## orthorhombic Zr2MgO5 (space group Cmc2_1, orthorhombic), evaluated at temperature T = 300 K
ML-r2SCAN results
heat-capacity-weighted mean anharmonic linewidth relative to frequency (%): 2.29